Estimated by a model fitted to DFT

| compound | functional | remark | work of separation [J/m²] |
|---|---|---|---|
| Im-3m W(100) on top of P-3m1 Ta₂C(0001) | ML-r²SCAN+rVV10 | - | 5.73 |
| Pnma Ni₂Si(100) on top of P2₁/m Ta₂Se₃(10-1) | ML-r²SCAN+rVV10 | - | 1.51 |
| Fm-3m NbN(100) on top of Cmcm Pd₃S(001) | ML-r²SCAN+rVV10 | - | 2.06 |
| P-6m2 GaSe(0001) on top of I4/mmm Bi₂O₂Se(101) | ML-r²SCAN+rVV10 | - | 0.28 |
| I4/mmm Ca₄Bi₂O(001) on top of Aea2 Si₂CN₄(100) | ML-r²SCAN+rVV10 | - | 0.95 |
| I4/m Nb₅Te₄(110) on top of Pmmn Ag₃Sn(001) | ML-r²SCAN+rVV10 | - | 0.85 |
| Fm-3m Ca(111) on top of P6₃/mmc Ta₃AlC₂(0001) | ML-r²SCAN+rVV10 | - | 2.22 |
| Pnma GeS(001) on P63/mmc BN(0001) | ML-r²SCAN+rVV10 | - | 0.2 |
| I-42m Cu₂ZnSiTe₄(110) on top of R3m InSe(0001) | ML-r²SCAN+rVV10 | - | 0.25 |
| Fm-3m TiC(100) on top of Pm-3m TlCl(100) | ML-r²SCAN+rVV10 | this method failed a lab check: work of separation | 0.28 |
| Cr(110)/ReB₂(10−10) stack | ML-r²SCAN+rVV10 | this method has passed no lab check, and failed one on pairs that react | 5.34 |
| Pt(001)/Ti₂N(111) stack | ML-r²SCAN+rVV10 | this method has passed no lab check, and failed one on pairs that react | 4.55 |
| I4/mmm NbPd₃(112) on top of Fm-3m K₂Te(111) | ML-r²SCAN+rVV10 | this method failed a lab check: work of separation | 0.98 |